Machine-learning estimates, not calculations

At the estimated r2SCAN+rVV10 level, P63/mmc Lu(10-11) on P-3m1 Ta2C(0001) shows an ideal work of separation of 3.58 J m-2.